Estimates, from a fitted model

For each compound: ML-estimated shear modulus [GPa]; ML-estimated volume per atom V₀ [Å³]; ML-estimated compression modulus [GPa]; ML-estimated melting point [kelvins]
Li₂Ga₀.₀₁Ge₀.₉₉Se₃ is 12.9 23.4 31.4 890
TaCrV is 70 14.74 223 2200
Si₃B₅H₈ is 9.9 12.29 14.2 430
NiGe3 is 53 16.11 112 830
Hg₃V₂O₈ [P2₁/c] is 21.8 13.92 66 970
Dy₀.₉₄Ga₀.₀₆ is 22.9 30.4 43.5 1400
BaSbCu is 31.4 28.8 49.1 1300
Fe₂GeSe₄ is 21.1 21.4 40.6 1100
Mn₂GaSb₂ is 25.6 23.1 44.9 1000
Zr₀.₉₆Hf₀.₀₄C₀.₉₉ is 168 13.22 223 3600
Co₀.₉₄Ga₀.₀₆ is 79 11.34 179 1500
Mn₂VO₃(AsO₄) is 35.2 12.61 91 1300
FeAlCr₂ is 96 12.32 160 1700
Ce2Zr2C3 is 60 17.42 115 2300
HoSr₃Si₃N₇ is 69 13.88 129 2000
RbIn(MoS₄)₂ is 8.9 26.7 16.7 980